crystal & symmetry & system & method & remark & result \\
\hline
tetragonal SmSnAl & I4/mmm & - & ML-r2SCAN & - & Young modulus 104 GPa \\
interface between TiAl3 and β-Ga2O3(-201) & - & - & ML-r2SCAN with HSE06 band edges & this method failed a lab check & p-SBH 4.62 eV \\
Sb6Ru2Pt & P63/m & - & ML-r2SCAN & - & transport spin polarization 14 % \\
hexagonal Zr6RuAl2 & P-62m & - & ML-r2SCAN & - & ε_2 at 1.5 eV excluding the intraband (Drude) term 22.2 \\
tetragonal LaPdInGa & I4/mcm & - & ML-r2SCAN & - & ε_2 at 0.75 eV excluding the intraband (Drude) term 44.5 \\
monoclinic LaAu2In3 & C2/m & - & ML-r2SCAN & - & E_form (SOC) -0.61 eV per atom \\
triclinic Rb4Ge2Sb2OS7I2 & P1 & - & ML-r2SCAN+rVV10 shifted to the HSE06 gap & - & direct absorption onset at α = 10 μm⁻¹ 3.45 eV \\
monoclinic Li2FeGePb4 & C2/c & - & ML-r2SCAN & probably metallic, and in good metals electrons carry most of the heat & glass limit of κ_lat 0.362 W/m·K \\
CsMg4Sb3 & P4/mmm & - & ML-r2SCAN+rVV10 shifted to the HSE06 gap & - & theoretical maximum power conversion efficiency of a 0.5 μm thick solar cell from direct absorption 14.1 % \\
triclinic Rb3PbMg2F9 & P1 & - & ML-r2SCAN & - & electronic dipole polarizability 17.3 Å³ per formula unit \\
monoclinic NaCu3MgTi2S7 & Cc & - & ML-r2SCAN & - & predicted minimum vertical gap between the valence and conduction bands 0.86 eV \\
trigonal AlVO4 & P3121 & - & ML-r2SCAN+U & - & θ_CW -6 K \\
tetragonal Mg4Cu & I4/m & - & ML-r2SCAN & - & optical reflectivity R at 450 nm 87.4 % \\
a-(SiO2)0.671(La2O3)0.224(GeO2)0.087(K2O)0.019 & - & - & ML-r2SCAN+rVV10 & a learned potential made the glass & avg. bond length 2.125 Å \\
orthorhombic SiB2Sb2 & Pbam & - & ML-r2SCAN & - & Young modulus 89 GPa \\
monoclinic PaMo2O8 & Cm & at T = 300 K & ML-r2SCAN & - & heat-capacity-weighted relative anharmonic linewidth (% of phonon frequency) 3.98 \\
orthorhombic Ra2BiInSe5 & Cmc21 & - & ML-r2SCAN+rVV10 and r2SCAN & - & highest piezoelectric d constant for shear deformation 13.6 pC/N \\
orthorhombic LiTiVO4 & Cmcm & - & ML-r2SCAN+U & - & Young modulus 151 GPa \\
cubic HfMn4Si & F-43m & - & ML-r2SCAN & - & largest sphere-integrated spin magnetic moment 2.60 μ_B \\
tetragonal MgMnAs6 & P4/mmm & - & ML-r2SCAN & - & largest sphere-integrated spin magnetic moment 3.47 μ_B \\
tetragonal Au6PtN & I4/mmm & - & ML-r2SCAN & - & lowest plasma frequency ω_p 4.42 eV \\
tetragonal Th3CrN5 & I4/mcm & - & ML-r2SCAN & - & FM stabilisation energy against the most favourable competing order -13 meV per magnetic atom \\
amorphous Zn52Sn35W13 oxide & - & - & ML-r2SCAN+rVV10 & a learned potential made the glass & avg. bond length 2.006 Å \\
Be4As3P3Se9S9 & P-1 & - & ML-HSE06 & - & predicted lowest direct bandgap including spin-orbit interaction 2.49 eV \\
tetragonal Hf4FeCo9Pd15 & P-421c & - & ML-r2SCAN & - & ε_2 at 2 eV excluding the intraband (Drude) term 25.9 \\
tetragonal TaVAl2 & P4/mmm & - & ML-r2SCAN & - & Re(ε) at 633 nm -6.2 \\
trigonal NdZr3Fe4Pt4 & P-3m1 & - & ML-r2SCAN & - & density of states at the Fermi energy 0.67 per eV per atom \\
triclinic YMnW2O8 & P-1 & - & ML-r2SCAN+U & - & B/G ratio 2.31 \\
tetragonal AlNi3Ga4 & P4/mmm & - & ML-r2SCAN & - & optical reflectivity R at 450 nm 51.7 % \\
tetragonal Li2SrGeS4 & I-42m & - & ML-r2SCAN & - & binding energy of the hole polaron 81 meV \\
monoclinic CuCdAsSe3 & P21/m & - & ML-r2SCAN & - & density-of-states mass of conduction electrons 0.49 m₀ \\
triclinic In3Y5O12 & P1 & - & ML-HSE06 & - & real part of the refractive index 1.94 \\